{"formula": "Al2Cu3S3", "sg": "#5", "xc": "ML-r2SCAN+rVV10", "longitudinal wave velocity [km/s]": 5.09}
{"formula": "CeNi4Zn", "sg": "P-6m2", "xc": "ML-DFT-r2SCAN", "longitudinal wave velocity [km/s]": 5.16}
{"formula": "Nb5Sb", "sg": "Cmmm", "xc": "ML-DFT-r2SCAN", "longitudinal wave velocity [km/s]": 5.24}
{"formula": "B2Pt3Tm", "sg": "#191", "xc": "ML-DFT-r2SCAN", "longitudinal wave velocity [km/s]": 4.59}
{"formula": "Ca2Ga4NiRu3", "sg": "#115", "xc": "ML-DFT-r2SCAN", "longitudinal wave velocity [km/s]": 4.72}
{"formula": "Al2Ba3F10Se4Y2", "sg": "#1", "xc": "ML-DFT-r2SCAN", "longitudinal wave velocity [km/s]": 4.35}
{"formula": "K3Zr13", "sg": "#129", "xc": "ML-DFT-r2SCAN", "longitudinal wave velocity [km/s]": 3.72}
{"formula": "NSc6Zr2", "sg": "#225", "xc": "ML-DFT-r2SCAN", "longitudinal wave velocity [km/s]": 5.41}
{"formula": "As2InS6", "sg": "#146", "xc": "ML-r2SCAN+rVV10", "longitudinal wave velocity [km/s]": 3.20}
{"formula": "KO12VZn5", "sg": "#69", "xc": "ML-r2SCAN+U", "longitudinal wave velocity [km/s]": 5.79}
{"formula": "Zr2Zn2Si3", "sg": "Cmcm", "xc": "ML-DFT-r2SCAN", "longitudinal wave velocity [km/s]": 6.15}
{"formula": "Co4Mo2Nb", "sg": "#71", "xc": "ML-DFT-r2SCAN", "longitudinal wave velocity [km/s]": 6.04}
{"formula": "AlMg3Sc4", "sg": "#25", "xc": "ML-DFT-r2SCAN", "longitudinal wave velocity [km/s]": 6.09}
{"formula": "AlSr6Te2Zn3", "sg": "#62", "xc": "ML-DFT-r2SCAN", "longitudinal wave velocity [km/s]": 3.54}
{"formula": "zircon erbium orthovanadate", "xc": "ML-DFT-r2SCAN", "longitudinal wave velocity [km/s]": 6.10}
{"formula": "Na4Li8Sn3Bi", "sg": "Pm-3m", "xc": "ML-DFT-r2SCAN", "longitudinal wave velocity [km/s]": 3.88}
{"formula": "IrMn4Ni2V", "sg": "#156", "xc": "ML-DFT-r2SCAN", "longitudinal wave velocity [km/s]": 5.13}
{"formula": "MgPtIn", "sg": "F-43m", "xc": "ML-DFT-r2SCAN", "longitudinal wave velocity [km/s]": 3.81}
{"formula": "LaPt9Ta2", "sg": "#123", "xc": "ML-DFT-r2SCAN", "longitudinal wave velocity [km/s]": 4.15}
{"formula": "PTiV", "sg": "#187", "xc": "ML-DFT-r2SCAN", "longitudinal wave velocity [km/s]": 7.84}
{"formula": "CoPd6", "sg": "#12", "xc": "ML-DFT-r2SCAN", "longitudinal wave velocity [km/s]": 4.79}
{"formula": "O5Sb3", "sg": "#2", "xc": "ML-DFT-r2SCAN", "longitudinal wave velocity [km/s]": 3.26}
{"formula": "Y3Hf5Zr4N12", "sg": "P4/m", "xc": "ML-DFT-r2SCAN", "longitudinal wave velocity [km/s]": 6.85}
{"formula": "Rb4TaNbBr12", "sg": "C2/c", "xc": "ML-r2SCAN+rVV10", "longitudinal wave velocity [km/s]": 2.32}
{"formula": "Co3Ga4Mn", "sg": "#123", "xc": "ML-DFT-r2SCAN", "longitudinal wave velocity [km/s]": 5.29}
{"formula": "La2Y5Al3In3Ag4", "sg": "P4/mmm", "xc": "ML-DFT-r2SCAN", "longitudinal wave velocity [km/s]": 4.19}
{"formula": "FeIn8Zr2", "sg": "#123", "xc": "ML-DFT-r2SCAN", "longitudinal wave velocity [km/s]": 3.93}
{"formula": "Mn7Sn4PtRh3", "sg": "Amm2", "xc": "ML-DFT-r2SCAN", "longitudinal wave velocity [km/s]": 4.39}
{"formula": "Ba8CaNiO8Pt7Sr7", "sg": "#119", "xc": "ML-r2SCAN+rVV10", "longitudinal wave velocity [km/s]": 3.80}
{"formula": "MnSTeZn", "sg": "#160", "xc": "ML-DFT-r2SCAN", "longitudinal wave velocity [km/s]": 4.11}
{"formula": "Ag4S3", "sg": "#166", "xc": "ML-r2SCAN+rVV10", "longitudinal wave velocity [km/s]": 3.22}
{"formula": "BIr7", "sg": "C2/m", "xc": "ML-DFT-r2SCAN", "longitudinal wave velocity [km/s]": 5.42}